Task: estimate the ML-HSE06 hybrid DFT result for amorphous Si59Sr27Sc14 oxide (remark: a learned potential made the glass).
Answer: predicted gap with tail states 5.60 eV

Q: What does ML-r2SCAN meta-GGA give for 43.9Al2O3·48.5SiO2·7.6Sc2O3 glass (remark: a learned potential made the glass)?
A: The predicted gap with tail states is 4.34 eV.

Task: estimate the ML-r2SCAN meta-GGA result for 52.1Al2O3·18.8Ta2O5·29.1SiO2 glass (remark: a learned potential made the glass).
Answer: predicted gap with tail states 3.90 eV

Task: estimate the ML-r2SCAN meta-GGA result for 86.2SiO2·11.3SrO·2.6Sc2O3 glass (remark: a learned potential made the glass).
Answer: predicted gap with tail states 4.48 eV

Q: What does ML-r2SCAN meta-GGA give for Al0.59Si0.41O0.906N0.532 glass (remark: a learned potential made the glass)?
A: The predicted gap with tail states is 3.33 eV.

Q: What does ML-HSE06 hybrid DFT give for Ge7As5Te65Se23 glass (remark: a learned potential made the glass)?
A: The predicted gap without tail states is 1.37 eV.

Q: What does ML-r2SCAN meta-GGA give for amorphous Y48Sb45Ta7 oxide (remark: a learned potential made the glass)?
A: The predicted gap with tail states is 3.26 eV.

Q: What does ML-HSE06 hybrid DFT give for amorphous Mg49As48Y3 oxide (remark: a learned potential made the glass)?
A: The predicted gap with tail states is 4.67 eV.